Dy on Cd's site in HgCd3S4 (P-43m) (in the growth that favours it most) was studied in ML-r2SCAN+rVV10 with HSE06 band edges (remark: further charges may be stable), where its defect formation energy at the valence band maximum (q = +1) equals -0.19 eV.
H in an interstitial position in orthorhombic Lu$_{2}$WO$_{6}$ (P2$_{1}$2$_{1}$2$_{1}$) (growth conditions most conducive to defect formation) was studied in ML-r2SCAN with HSE06 band edges (remark: further charges may be stable), where its defect formation energy at the valence band maximum (q = +1) equals -2.49 eV.
Within ML-r2SCAN with HSE06 band edges, the Na vacancy in hexagonal NaLa$_{3}$SiS$_{7}$ (P6$_{3}$) (growth conditions most conducive to defect formation) (remark: further charges may be stable) is found to have a defect formation energy at the valence band maximum (q = +1) of 0.45 eV.
A F interstitial in monoclinic Ba$_{4}$Te$_{3}$PtF$_{9}$ (Pc) (growth conditions most conducive to defect formation) was studied in ML-r2SCAN with HSE06 band edges (remark: further charges may be stable), where its defect formation energy at the valence band maximum (q = +1) equals 0.89 eV.
Within ML-r2SCAN with HSE06 band edges, a Si substitutional on Al in monoclinic Ca$_{3}$Al$_{2}$As$_{4}$ (C2/c) (growth conditions most conducive to defect formation) (remark: further charges may be stable) is found to have a defect formation energy at the valence band maximum (q = +1) of 0.04 eV.
A Cl substitutional on O in trigonal BaCa$_{2}$MgSi$_{2}$O$_{8}$ (P$\bar{3}$) (growth conditions most conducive to defect formation) was studied in ML-r2SCAN with HSE06 band edges (remark: further charges may be stable), where its defect formation energy at the valence band maximum (q = +1) equals -1.56 eV.
Within ML-r2SCAN with HSE06 band edges, Ac on Ca's site in CaMgSi2O6 (C2/c) (in the growth that favours it most) (remark: further charges may be stable) is found to have a defect formation energy at the valence band maximum (q = +1) of -3.88 eV.
Within ML-r2SCAN with HSE06 band edges, a N substitutional on Al in cubic Bi$_{3}$Al$_{5}$O$_{12}$ (Ia$\bar{3}$d) (growth conditions most conducive to defect formation) (remark: further charges may be stable) is found to have a defect formation energy at the valence band maximum (q = +1) of 3.61 eV.
A F substitutional on O in triclinic BaZnP$_{2}$O$_{7}$ (P$\bar{1}$) (growth conditions most conducive to defect formation) was studied in ML-r2SCAN with HSE06 band edges (remark: further charges may be stable), where its defect formation energy at the valence band maximum (q = +1) equals -2.68 eV.
Within ML-r2SCAN with HSE06 band edges, a Se substitutional on P in rhombohedral GaAlP$_{2}$ (R3m) (growth conditions most conducive to defect formation) (remark: further charges may be stable) is found to have a defect formation energy at the valence band maximum (q = +1) of -0.94 eV.
Within ML-r2SCAN with HSE06 band edges, an Al substitutional on Zn in cubic ZnRh$_{2}$Se$_{4}$ (Fd$\bar{3}$m) (growth conditions most conducive to defect formation) (remark: further charges may be stable) is found to have a defect formation energy at the valence band maximum (q = +1) of -0.27 eV.
Within ML-r2SCAN with HSE06 band edges, H in an interstitial position in cubic MgZn$_{3}$S$_{4}$ (P$\bar{4}$3m) (growth conditions most conducive to defect formation) (remark: further charges may be stable) is found to have a defect formation energy at the valence band maximum (q = +1) of 0.16 eV.
A F substitutional on O in orthorhombic ZnInON (Pca2$_{1}$) (growth conditions most conducive to defect formation) was studied in ML-r2SCAN with HSE06 band edges (remark: further charges may be stable), where its defect formation energy at the valence band maximum (q = +1) equals -1.25 eV.
A Sr antisite on the As site in monoclinic SrSnAs$_{2}$ (C2/c) (growth conditions most conducive to defect formation) was studied in ML-r2SCAN+rVV10 with HSE06 band edges (remark: further charges may be stable), where its defect formation energy at the valence band maximum (q = +1) equals 1.71 eV.
Within ML-r2SCAN with HSE06 band edges, a Pb interstitial in rhombohedral LiPbF$_{3}$ (R3c) (growth conditions most conducive to defect formation) (remark: further charges may be stable) is found to have a defect formation energy at the valence band maximum (q = +1) of 1.60 eV.
Within ML-r2SCAN with HSE06 band edges, a F substitutional on O in monoclinic Sb$_{2}$(SO$_{4}$)$_{3}$ (P2$_{1}$/c) (growth conditions most conducive to defect formation) (remark: further charges may be stable) is found to have a defect formation energy at the valence band maximum (q = +1) of -1.74 eV.
A S antisite on the Rb site in monoclinic Rb$_{4}$Re$_{6}$S$_{13}$ (C2/c) (growth conditions most conducive to defect formation) was studied in ML-r2SCAN+rVV10 with HSE06 band edges (remark: further charges may be stable), where its defect formation energy at the valence band maximum (q = +1) equals 1.21 eV.
Within ML-r2SCAN+rVV10 with HSE06 band edges, the O vacancy in orthorhombic Zn$_{3}$Sn$_{2}$Hg$_{2}$Te$_{2}$S$_{4}$O (Cmc2$_{1}$) (growth conditions most conducive to defect formation) (remark: further charges may be stable) is found to have a defect formation energy at the valence band maximum (q = +1) of 0.95 eV.
Ba on Cs's site in Cs2SnF4 (Pmmn) (in the growth that favours it most) was studied in ML-r2SCAN with HSE06 band edges (remark: further charges may be stable), where its defect formation energy at the valence band maximum (q = +1) equals -1.55 eV.
Within ML-r2SCAN with HSE06 band edges, a Cl substitutional on O in orthorhombic Ca$_{3}$SiO (Imma) (growth conditions most conducive to defect formation) (remark: further charges may be stable) is found to have a defect formation energy at the valence band maximum (q = +1) of 1.65 eV.
A Sn substitutional on Ge in monoclinic Ge$_{2}$WO$_{5}$ (P2$_{1}$) (growth conditions most conducive to defect formation) was studied in ML-r2SCAN with HSE06 band edges (remark: further charges may be stable), where its defect formation energy at the valence band maximum (q = +1) equals 0.10 eV.
A C substitutional on O in orthorhombic Mg$_{2}$SiO$_{4}$ (Pnma) (growth conditions most conducive to defect formation) was studied in ML-r2SCAN with HSE06 band edges (remark: further charges may be stable), where its defect formation energy at the valence band maximum (q = +1) equals 2.10 eV.
Ni vacancy in NiSi3P2 (P213) (in the growth that favours it most) was studied in ML-r2SCAN with HSE06 band edges (remark: further charges may be stable), where its defect formation energy at the valence band maximum (q = +1) equals 2.37 eV.
Within ML-r2SCAN with HSE06 band edges, an As antisite on the Se site in orthorhombic Ag$_{5}$AsSe$_{4}$ (Cmc2$_{1}$) (growth conditions most conducive to defect formation) (remark: further charges may be stable) is found to have a defect formation energy at the valence band maximum (q = +1) of 1.10 eV.
A F substitutional on S in rhombohedral Bi$_{3}$SbS$_{6}$ (R$\bar{3}$m) (growth conditions most conducive to defect formation) was studied in ML-r2SCAN+rVV10 with HSE06 band edges (remark: further charges may be stable), where its defect formation energy at the valence band maximum (q = +1) equals -0.44 eV.
Within ML-r2SCAN with HSE06 band edges, Er on Ca's site in SrCaF4 (Cmc21) (in the growth that favours it most) (remark: further charges may be stable) is found to have a defect formation energy at the valence band maximum (q = +1) of -5.85 eV.
Within ML-r2SCAN with HSE06 band edges, a C substitutional on N in triclinic Hf$_{2}$ON$_{2}$ (P1) (growth conditions most conducive to defect formation) (remark: further charges may be stable) is found to have a defect formation energy at the valence band maximum (q = +1) of 1.80 eV.
Li in an interstitial position in cubic Y$_{2}$O$_{3}$ (Ia$\bar{3}$) (growth conditions most conducive to defect formation) was studied in ML-r2SCAN with HSE06 band edges (remark: further charges may be stable), where its defect formation energy at the valence band maximum (q = +1) equals -3.75 eV.
Within ML-r2SCAN with HSE06 band edges, F on S's site in Ag2Al2SeS3 (C2) (in the growth that favours it most) (remark: further charges may be stable) is found to have a defect formation energy at the valence band maximum (q = +1) of 0.09 eV.
Interstitial H in Na5Pr4Si4O16F (I-4) (in the growth that favours it most) was studied in ML-r2SCAN with HSE06 band edges (remark: further charges may be stable), where its defect formation energy at the valence band maximum (q = +1) equals -2.02 eV.
C on Sb's site in YSbSe3 (P21/m) (in the growth that favours it most) was studied in ML-r2SCAN+rVV10 with HSE06 band edges (remark: further charges may be stable), where its defect formation energy at the valence band maximum (q = +1) equals 3.26 eV.